Estimated by a model fitted to DFT

[ML-predicted HSE06] h-BN (P63/mmc), Ge substituting for B paired with the Si_B substitutional defect at nearest-neighbour distance (remark: shallow levels aren't counted): +2/+1 level relative to the VBM = 2.31 eV
[ML-estimated HSE06] wurtzite AlN, complex of Sr on the Al sublattice and As substituting for N at nearest-neighbour separation (remark: shallow levels aren't counted): transition level above valence band (+3/+2) = 0.97 eV
[ML-HSE06] beta-Si3N4, C occupying one N site adjacent to As at a site normally held by N (remark: shallow levels aren't counted): 0/-1 charge-state transition energy above the VBM = 2.48 eV
[surrogate HSE06] sapphire (Al2O3), nearest-neighbour pair of Nb occupying one Al site and Be at a site normally held by Al (remark: shallow levels aren't counted): -2/-3 thermodynamic level (from VBM) = 8.1 eV
[estimated HSE06] monoclinic HfO2 (P21/c), As on Hf's site next to As on O's site (remark: shallow levels aren't counted): E(+6/+4) − E_VBM = 1.21 eV
[estimated HSE06] β-Ga2O3 (C2/m), 1NN complex of Zr at a site normally held by Ga with Se on the O sublattice (remark: shallow levels aren't counted): energy of the +5/+3 transition above the valence band top = 0.48 eV
[surrogate HSE06] 4H-SiC, La_C-C_i pair (remark: shallow levels aren't counted): transition level above valence band (+4/+3) = 0.09 eV
[estimated HSE06] α-quartz SiO2, nearest-neighbor pair of a nitrogen atom at an interstitial site and a nitrogen interstitial (remark: shallow levels aren't counted): 0/-2 level, VBM-referenced = 5.56 eV
[ML-estimated HSE06] monoclinic ZrO2, Na on Zr's site next to interstitial F (remark: shallow levels aren't counted): transition level for -1/-2 relative to the VBM = 1.26 eV
[ML-HSE06] C (Fd-3m), extra, interstitial Li atom beside Sn at a C site (remark: shallow levels aren't counted): +1/0 thermodynamic level (from VBM) = 3.89 eV
[ML-HSE06] bixbyite In2O3, complex of Na substituting for In and interstitial Cu (remark: shallow levels aren't counted): 0/-1 ionization level above the VBM = 2.43 eV
[surrogate HSE06] cubic Sc2O3, As on O's site next to interstitial K (remark: shallow levels aren't counted): ε(+4/+2) − E_V = 1.83 eV
[ML-estimated HSE06] tetragonal SrTiO3, C on O's site next to interstitial Mn (remark: shallow levels aren't counted): ε(+5/+3) referenced to the valence band edge = 2.44 eV
[surrogate HSE06] zinc-blende SiGe, Bi on the Si site next to an O interstitial, an ordered alloy (remark: shallow levels aren't counted): ε(+1/-1) − E_V = 1.03 eV
[ML-predicted HSE06] crystalline InGaZnO4, with Ga and Zn ordered in rows, nearest-neighbor pair of Y on the Ga site and As in place of one Ga atom (remark: shallow levels aren't counted): +2/0 charge-state transition energy above the VBM = 2.7 eV